Surrogate-model predictions

| compound | space group | case | method | result |
|---|---|---|---|---|
| wurtzite AlN | No. 186 | pair made of sulfur at the nitrogen position and a lithium interstitial | ML-hybrid DFT (HSE06) | E_bind (neutral pair from neutral constituents, isolated defects minus complex) 1.13 eV |
| C | Fd-3m | Ti migration by the interstitial mechanism, diamond-cubic, charge +2 | surrogate hybrid DFT (HSE06) | migration barrier 1.87 eV |